Rough figures, taken from calculations and perturbed at random

With approximate HSE06, we obtain for a vacancy–hydrogen defect pair ($\mathrm{v_{O}}$–$\mathrm{H_{i}}$) in beta-Ga$_{2}$O$_{3}$ (remark: the atom fills the vacancy) a (3+/+) CTL below the CBM of 2.51 eV.
With approximate HSE06, we obtain for substitutional scandium on the cerium site in cubic CeO$_{2}$ (remark: the host may rearrange around Sc_Ce(+1)) a (+/−) CTL below the CBM of 2.49 eV.
Calculations on a vacancy–hydrogen defect pair ($\mathrm{v_{Ge}}$–$\mathrm{H_{i}}$) in diamond-cubic Ge with approximate HSE06 (remark: at or just beyond a band edge in HSE06) yield a (+/0) CTL below the CBM of 1.34 eV.
With approximate HSE06, we obtain for B on N's site next to C on N's site in h-BN (P63/mmc) (remark: B_N–C_N(+3) may not be converged) a (3+/+) CTL below the CBM of 5.86 eV.
With approximate HSE06, we obtain for Hf on Y's site next to interstitial H in cubic Y2O3 (Ia-3) a (0/−) CTL below the CBM of 0.36 eV.
Calculations on a titanium–oxygen defect pair ($\mathrm{Ti_{Hf}}$–$\mathrm{O_{i}}$) in polar orthorhombic HfO$_{2}$ (Pca2$_{1}$, #29) with approximate HSE06 (remark: Ti_Hf–O_i(-6) may not be converged) yield a (4−/6−) CTL below the CBM of 0.59 eV.
With approximate HSE06, we obtain for a fluorine–yttrium defect pair ($\mathrm{F_{O}}$–$\mathrm{Y_{Hf}}$) in HfZrO$_{4}$ (Pc, #7) (modeled as an ordered alloy) a (0/2−) CTL below the CBM of 0.21 eV.
Calculations on a gold–sulfur defect pair ($\mathrm{Au_{Si}}$–$\mathrm{S_{Si}}$) in diamond cubic Si with approximate HSE06 yield a (+/0) CTL below the CBM of 0.6 eV.
With approximate HSE06, we obtain for Mn on Ga's site next to O on N's site in wurtzite GaN (P63mc) a (+/0) CTL below the CBM of 2.65 eV.
With approximate HSE06, we obtain for Sr on Zr's site next to Sr on Zr's site in monoclinic ZrO2 (P21/c) (remark: the host may rearrange around Sr_Zr–Sr_Zr(0); the host may rearrange around Sr_Zr–Sr_Zr(-2)) a (0/2−) CTL below the CBM of 3.98 eV.
With approximate HSE06, we obtain for C on N's site next to C on Si's site in beta-Si3N4 (P63/m) a (−/3−) CTL below the CBM of 1 eV.
With approximate HSE06, we obtain for S on C's site next to Si on C's site in C (Fd-3m) a (+/0) CTL below the CBM of 1.43 eV.
Calculations on an aluminum–gallium defect pair ($\mathrm{Al_{Ge}}$–$\mathrm{Ga_{Ge}}$) in tetragonal GeO$_{2}$ with approximate HSE06 yield a (0/−) CTL below the CBM of 4.1 eV.
Calculations on interstitial hydrogen in cubic CdTe with approximate HSE06 yield a (+/−) CTL below the CBM of -0.02 eV.